{"formula": "InWO4", "sg": "P-3m1", "xc": "ML-r²SCAN", "bulk modulus B_0 [GPa]": 30.7}
{"formula": "Cu2SnTe3(010)/ZnGa2S4(100) contact", "xc": "ML-r2SCAN+rVV10 with HSE06 band edges", "remark": "this method failed a lab check", "n-type SBH [eV]": 1.25}
{"formula": "InGaAs (In content 75%)–In0.5625Al0.25Ga0.1875As heterointerface, pseudomorphic on InP(001)", "xc": "ML-HSE06+SOC", "remark": "this method failed a lab check", "VBO (In0.75Ga0.25As − In0.5625Al0.25Ga0.1875As) [eV]": 0.20}
{"formula": "bilayer 1T-Nb2CS2", "xc": "ML-r2SCAN+rVV10", "remark": "this method failed a lab check", "reversible work of separation per unit interface area [J m-2]": 0.393}
{"formula": "La4CuTe3", "sg": "P2/c", "case": "(121) surface", "xc": "ML-r2SCAN+rVV10", "electron work function [eV]": 3.00}
{"formula": "Ti4H3W4C7", "sg": "Fmmm", "xc": "ML-r²SCAN", "shear modulus [GPa]": 181}
{"formula": "CuV(SO4)2(0001)", "sg": "P-3", "case": "from the bulk band edges", "xc": "ML-HSE", "ionization potential [eV]": 6.64}
{"formula": "amorphous Ta43Nb44Hf13 oxide", "xc": "ML-r2SCAN with HSE06's shift", "remark": "a learned potential made the glass; this method failed a lab check", "estimated band gap energy by the Tauc method [eV]": 4.34}
{"formula": "Co2MnSi(111)/Ba3V2O8(0001) contact", "xc": "ML-r2SCAN+rVV10 with HSE06 band edges", "remark": "this method failed a lab check", "n-type SBH [eV]": 0.67}
{"formula": "Ba3NiTiWO9", "sg": "P63mc", "xc": "ML-HSE", "remark": "without LO-TO splitting", "maximum zone-center phonon frequency (no LO-TO splitting) [1/cm]": 862}
{"formula": "Na2PbUTe4", "sg": "P2/m", "xc": "ML-HSE", "estimated VBM–CBM gap [eV]": 1.42}
{"formula": "MgTe–CdMgTe (Cd content 37.5%) heterointerface, pseudomorphic on Hg0.625Zn0.375Te(001)", "xc": "ML-HSE06+SOC", "remark": "this method failed a lab check", "CBO (Cd0.375Mg0.625Te − MgTe) [eV]": -0.45}
{"formula": "Mg3AsN", "sg": "P-4m2", "xc": "ML-r²SCAN", "estimated VBM–CBM gap [eV]": 1.78}
{"formula": "Na2CuPt2O6", "sg": "C2/m", "xc": "ML-HSE", "estimated VBM–CBM gap [eV]": 3.31}
{"formula": "ordered Rb1.5K0.5TlCl3", "sg": "C2/m", "xc": "ML-r2SCAN+rVV10", "electron band mass [m₀]": 0.68}
{"formula": "ZnNb2Te4", "sg": "F-43m", "case": "neutral Te-site vacancy, Te-rich chemical potentials", "xc": "ML-r2SCAN+rVV10", "formation energy E_f [eV]": 3.19}
{"formula": "Np12In2Ga4S3", "sg": "C2/m", "xc": "ML-r²SCAN", "free-carrier plasma frequency [eV]": 1.47}
{"formula": "amorphous Ti/Al/Si-doped Ta2O5 (12 cation % Ti, 4 cation % Al and 4 cation % Si)", "xc": "ML-r2SCAN+rVV10", "remark": "a learned potential made the glass", "material density [g/cm³]": 6.83}
{"formula": "Zr(0001)/Ba2PbO4(001) stack", "xc": "ML-r2SCAN+rVV10", "remark": "this method failed a lab check", "work of separation (WoS) [J m-2]": 4.04}
{"formula": "Ag(111) on GeO2(101) (rutile structure)", "xc": "ML-r2SCAN+rVV10 with HSE06 band edges", "n-type SBH [eV]": 0.47}
{"formula": "AgNbO3/Ba0.5Pb0.5SnO3 on BiScO3(001)", "xc": "an ML model of a dielectric-dependent hybrid+SOC", "remark": "this method failed a lab check", "CBO (Ba0.5Pb0.5SnO3 − AgNbO3) [eV]": 0.21}
{"formula": "FCaPtZn", "sg": "R-3m", "xc": "ML-r²SCAN", "free-carrier plasma frequency [eV]": 3.85}
{"formula": "Tl(0001) on KCl(001) (rock salt structure)", "xc": "ML-r2SCAN+rVV10 with HSE06 band edges", "n-type SBH [eV]": 2.54}
{"formula": "Be2MnSe2Te(116)", "sg": "P-4m2", "xc": "ML-r²SCAN", "ionization potential [eV]": 5.69}